Learned estimates of DFT results

Formula	Theory	Interface dipole barrier [eV]
BaO (100)/Ba₂PbO₄ (001) interface	ML-r2SCAN+rVV10	-0.13
MgH₂ (101)/rhombohedral InSe (0001) interface	ML-r2SCAN+rVV10	0.09
AgAlTe₂ (101)/InAs (110) interface	ML-r2SCAN+rVV10	0.19
SrO (100)/InP (110) interface	ML-r2SCAN+rVV10	-2.19
P-3m1 SrZn2P2(0001) on P63/mmc GaSe(0001)	ML-r2SCAN+rVV10	0.44
Na₂Se (111)/Pt (111) interface	ML-r2SCAN+rVV10	-3.04
Pnma LaRhO3(001) on P63/mmc MoTe2(0001)	ML-r2SCAN+rVV10	0.11
MgF₂ (110)/hexagonal MoTe₂ (0001) interface	ML-r2SCAN+rVV10	0.07
GaAs (100)/monoclinic Ga₂O₃ (100) interface, coincidence cell 2	ML-r2SCAN+rVV10	0.39
Ta₂C (10-10)/NaBr (100) interface	ML-r2SCAN+rVV10	1.61
cubic La (110)/SnS (100) interface	ML-r2SCAN+rVV10	-0.79
ferroelectric orthorhombic HfO₂ (210)/CaPtO₃ (011) interface	ML-r2SCAN+rVV10	-0.16
cubic La₂O₃ (110)/SrMg₂As₂ (0001) interface	ML-r2SCAN+rVV10	-2.08
Fddd BaAu2P4(001) on P43212 ZnP2(001)	ML-r2SCAN+rVV10	0.35
VTc (110)/GaAsO₄ (01-12) interface	ML-r2SCAN+rVV10	-0.89
I4/mmm Na4OI2(001) on P43212 SiO2(100)	ML-r2SCAN+rVV10	-1.64
Pb₂O₃ (100)/monoclinic Al₂O₃ (100) interface	ML-r2SCAN+rVV10	-0.78
P4mm BaTiO3(100) on P-4m2 InGaAs2(001) [zincblende (100)]	ML-r2SCAN+rVV10	-0.11
SrMg₂N₂ (0001)/BaSe (100) interface	ML-r2SCAN+rVV10	0.20
CdTe (110)/PbTi₃O₇ (100) interface	ML-r2SCAN+rVV10	0.74
SrSe (100)/SnO₂ (100) interface	ML-r2SCAN+rVV10	-1.72
ZrN (100)/Ge (110) interface	ML-r2SCAN+rVV10	-2.92
BaF₂ (110)/CrTaO₄ (001) [P2₁/c] interface	ML-r2SCAN+rVV10	-2.29
SrO (100)/NbRuSb (110) interface, coincidence cell 2	ML-r2SCAN+rVV10	-2.88
AgAlTe₂ (101)/CaF₂ (111) interface	ML-r2SCAN+rVV10	0.99
TlBiTe₂ (01-12)/AcOCl (001) interface	ML-r2SCAN+rVV10	-0.09
Pr (0001)/In₄Sn₃O₁₂ (001) interface	ML-r2SCAN+rVV10	-1.29
TiAl (110)/Cu₂ZnSiS₄ (110) interface	ML-r2SCAN+rVV10	-0.29
ZrSiO₄ (100)/BaSe (100) interface	ML-r2SCAN+rVV10	1.00
P6/mmm ZrB2(10-11) on R-3 ZnPdF6(01-12)	ML-r2SCAN+rVV10	-3.59
P63mc GaN(0001)A on F-43m ZnS(110), fit 2	ML-r2SCAN+rVV10	0.01
Fm-3m PbSe(111) on F-43m GaN(110)	ML-r2SCAN+rVV10	-0.82